compound, functional, remark, Young modulus [GPa]
non-crystalline (ZnO)0.64(HfO2)0.36, ML-r²SCAN+rVV10, a learned potential made the glass, 109
non-crystalline Te0.54Hf0.27Si0.19O0.8N0.8, ML-r²SCAN+rVV10, a learned potential made the glass, 84
non-crystalline Zr0.47Hf0.46Si0.07O1.33N0.44, ML-r²SCAN+rVV10, a learned potential made the glass, 149
"non-crystalline HfO2–SiO2–Al2O3 (78.2 mol% HfO2, 20.3 mol% SiO2, 1.5 mol% Al2O3)", ML-r²SCAN+rVV10, a learned potential made the glass, 130
non-crystalline (Al2O3)0.619(B2O3)0.152(Ga2O3)0.133(ZrO2)0.095, ML-r²SCAN+rVV10, a learned potential made the glass, 136
non-crystalline (SnO2)0.426(ZnO)0.35(In2O3)0.093(WO3)0.131, ML-r²SCAN+rVV10, a learned potential made the glass, 103
a-Fe83B9C8 (at.%), ML-r²SCAN, a learned potential made the glass; the modulus is about 15% above a fully relaxed glass's, 164
non-crystalline (SnO2)0.675(Al2O3)0.325, ML-r²SCAN+rVV10, a learned potential made the glass, 150
non-crystalline Hf0.95Zr0.05O0.98N0.68, ML-r²SCAN+rVV10, a learned potential made the glass, 165
amorphous Ti10Te70S20, ML-r²SCAN+rVV10, a learned potential made the glass, 21
a-Co55Ti14B31 (at.%), ML-r²SCAN, a learned potential made the glass; the modulus is about 15% above a fully relaxed glass's, 209
non-crystalline Ge39Sb23Te38 (at.%), ML-r²SCAN+rVV10, a learned potential made the glass, 32
non-crystalline Bi25Ge6Te32Se37 (at.%), ML-r²SCAN+rVV10, a learned potential made the glass, 20
amorphous Se27Te73, ML-r²SCAN+rVV10, a learned potential made the glass, 18
"non-crystalline SnO2–Ga2O3–In2O3 (75 mol% SnO2, 13.1 mol% Ga2O3, 11.9 mol% In2O3)", ML-r²SCAN+rVV10, a learned potential made the glass, 126
amorphous P72Ta28 oxide, ML-r²SCAN+rVV10, a learned potential made the glass, 65
amorphous Cu52Y26B9Si13, ML-r²SCAN, a learned potential made the glass; the modulus is about 15% above a fully relaxed glass's, 78
non-crystalline Ge54B11Te35 (at.%), ML-r²SCAN, a learned potential made the glass; the modulus is about 15% above a fully relaxed glass's, 43
a-Mo78Al22 (at.%), ML-r²SCAN, a learned potential made the glass; the modulus is about 15% above a fully relaxed glass's, 173
amorphous In70Ga24Si6 oxide, ML-r²SCAN+rVV10, a learned potential made the glass, 107
amorphous Ti64H36 at 1.760 g/cm³, ML-r²SCAN+rVV10, a learned potential made the glass, 97
a-Co65Ga6B29 (at.%), ML-r²SCAN, a learned potential made the glass; the modulus is about 15% above a fully relaxed glass's, 192
"non-crystalline Ga2O3–SnO2–In2O3 (60.7 mol% Ga2O3, 29.1 mol% SnO2, 10.3 mol% In2O3)", ML-r²SCAN+rVV10, a learned potential made the glass, 123
amorphous Sb21W29Te50, ML-r²SCAN+rVV10, a learned potential made the glass, 38
non-crystalline (ZrO2)0.466(HfO2)0.402(Nb2O5)0.058(TiO2)0.074, ML-r²SCAN+rVV10, a learned potential made the glass, 135
amorphous Zn44In29Sn22Si5 oxide, ML-r²SCAN+rVV10, a learned potential made the glass, 106
amorphous Al46Si33Hf21 oxide, ML-r²SCAN+rVV10, a learned potential made the glass, 112
amorphous Si60Ti18Se22, ML-r²SCAN+rVV10, a learned potential made the glass, 79
amorphous H38N31Hf18Ba13 at 1.967 g/cm³, ML-r²SCAN+rVV10, a learned potential made the glass, 64
non-crystalline Ga88In8Te4 (at.%), ML-r²SCAN+rVV10, a learned potential made the glass, 60
non-crystalline (Al2O3)0.686(La2O3)0.133(Nb2O5)0.086(SiO2)0.095, ML-r²SCAN+rVV10, a learned potential made the glass, 123
"non-crystalline ZrO2–TeO2–TiO2 (44 mol% ZrO2, 29 mol% TeO2, 27 mol% TiO2)", ML-r²SCAN+rVV10, a learned potential made the glass, 90